Fe8P [P6_3/mmc, No. 194] by ML-r²SCAN => electrical resistivity at 300 K 38.0 μΩ-cm